# Machine-learning estimates for real and hypothetical materials

| Crystal | Theory | Remark | eWF [eV] |
|---|---|---|---|
| CrTi gate electrode on SiO2 | ML-DFT (r2SCAN) | a learned potential made the glass; this method failed a lab check | 3.72 |
| crystalline Ni3Ti on amorphous HfSiO4 | ML-DFT (r2SCAN) | a learned potential made the glass; this method failed a lab check | 4.36 |
| HfTl on amorphous HfO2 | ML-DFT (r2SCAN) | a learned potential made the glass; this method failed a lab check | 3.60 |
| Ir3Pb on amorphous Al2O3 with 2 O/nm² between them | ML-DFT (r2SCAN) | a learned potential made the glass; this method failed a lab check | 4.85 |
| Ti3Ir on amorphous SiO2 | ML-DFT (r2SCAN) | a learned potential made the glass; this method failed a lab check | 3.72 |
| Pt3Re on amorphous ZrO2 | ML-DFT (r2SCAN) | a learned potential made the glass; this method failed a lab check | 4.83 |
| crystalline MoTa gate electrode on ZrO2, with 4.5 O/nm² at the interface | ML-DFT (r2SCAN) | a learned potential made the glass; this method failed a lab check | 3.98 |
| RhZr gate electrode on SiO2 | ML-DFT (r2SCAN) | a learned potential made the glass; this method failed a lab check | 3.72 |